# Properties predicted by machine learning

Calculations on CdZnSnIrSbO8 (P2) with ML-HSE06 hybrid DFT yield a formation energy per atom of -1.30 eV atom⁻¹.